Properties predicted by machine learning for known or invented materials (not first-principles results):

hafnium ditelluride (space group R3m) | ML-r2SCAN+rVV10 (remark: without LO-TO splitting) | highest optical phonon frequency at Γ 183 cm^-1
TlDyS2 (space group P63/mmc) | ML-DFT-r2SCAN (remark: without LO-TO splitting) | highest optical phonon frequency at Γ 289 cm^-1